bilayer NbNi2S3
functional: ML-r2SCAN+rVV10
remark: this method failed a lab check
work of separation: 0.36 J/m²